A fitted model's guesses for real and hypothetical materials (not simulated directly).

With ML-r2SCAN, we obtain for the (10-14) surface plane of LaAuOS in #166 an E_vac − E_VBM of 4.54 eV. Calculations on silver vacancy (V_Ag) diffusion in BaDyAgTe3 in #63 (ion charge: 1, path: the easiest) with ML-r2SCAN+rVV10 on a learned potential's paths yield a diffusion energy barrier of 1.42 eV. With ML-r2SCAN+D3, we obtain for Se-Si-Ga glass (18 at.% Si and 16 at.% Ga, balance Se) (remark: a learned potential made the glass) a predicted bandgap without tail states of 1.97 eV. Calculations on AgTaO3/CaHfO3 on SrTiO3(001) with an ML model of a dielectric-dependent hybrid+SOC (remark: this method failed a lab check) yield a conduction band offset ΔE_c (positive if lower in AgTaO3) of 2.57 eV. With ML-r2SCAN, we obtain for Li in Pt at 600 K a grain boundary segregation free energy of 0.02 eV. Calculations on K3AuTe in #63 with ML-r2SCAN yield an effective mass (holes) of 3.15 m₀. Calculations on the (118) surface plane of La2Zn2O2Te2S in #119 with ML-r2SCAN yield a surface energy γ of 0.62 J/m2. Calculations on Li3Sb in P63/mmc with ML-r2SCAN+rVV10 (remark: without LO-TO splitting) yield a highest Γ-point phonon frequency of 419 cm^-1. Calculations on Zr9Ti3GaPt3 in #174 with ML-r2SCAN yield an average linear thermal expansion coefficient at room temperature of 8.3 ppm/K. With ML-r2SCAN, we obtain for hafnium barium oxide glass (Hf0.84Ba0.16O1.84) (remark: a learned potential made the glass) a total dielectric constant (electronic + ionic) of 17.4. With ML-HSE06, we obtain for MgZn37MnPtAg40 in Pm a predicted electronic band gap of 0.00 eV. With ML-r2SCAN+rVV10, quasi-harmonic to first order, we obtain for K2AgInSb2 in #64 a direction-averaged linear expansion coefficient α_L(300 K) computed with the r2SCAN functional of 21.1 ppm/K. With ML-PBEsol, we obtain for the (10-1) surface plane of PdCu3Zn2 in #12 a vacuum work function of 4.66 eV. Calculations on CaGd2MoSO7 in Cmcm with ML-r2SCAN (remark: without LO-TO splitting) yield a highest Γ-point phonon frequency of 908 cm^-1. With ML-r2SCAN+rVV10, we obtain for Y2Rh3AuIn2 in #65 a shear modulus of 46.2 GPa. Calculations on Li3ReO4 in Pmmn with ML-r2SCAN yield a predicted electronic band gap of 0.58 eV. With ML-HSE06+SOC, we obtain for the In0.0625Al0.5625Ga0.375As–InxGa1−xP (x = 0.3125) heterointerface, coherently strained to (001)-oriented GaAs (remark: this method failed a lab check) a conduction band offset ΔE_c (positive if lower in In0.0625Al0.5625Ga0.375As) of -0.09 eV. With ML-r2SCAN+rVV10, we obtain for SiC0.323N0.29 glass (ρ = 2.552 g/cm³) (remark: a learned potential made the glass) a Young's modulus (Y) of 178 GPa. With ML-r2SCAN, we obtain for Zr3Sc6Cr2AsC6N3 in #44 a shear modulus of 136 GPa. With ML-r2SCAN+rVV10, we obtain for amorphous Y70Si19K11 oxide (remark: a learned potential made the glass) a dens. of 4.50 g cm⁻³. With ML-r2SCAN with HSE06 band edges, we obtain for a NbIr/InP(100) stack (remark: this method failed a lab check) an n-SBH of 0.32 eV. Calculations on Pt(001) on a CaF2(110) (fluorite structure) substrate with ML-r2SCAN+rVV10 with HSE06 band edges yield an n-SBH of 5.38 eV. Calculations on amorphous Ge55As22Te23 with ML-r2SCAN with HSE06's shift (remark: a learned potential made the glass; this method failed a lab check) yield a predicted E_g (Tauc) of 0.35 eV. Calculations on Te-Sb-Se glass (18 at.% Sb and 4 at.% Se, balance Te) with ML-r2SCAN with HSE06's shift (remark: a learned potential made the glass; this method failed a lab check) yield a predicted E_g (Tauc) of 0.49 eV.